calcium iron phosphide (Ca3FeP3) in P63/m | ML-r2SCAN+rVV10 | effective mass (holes): 2.1 mₑ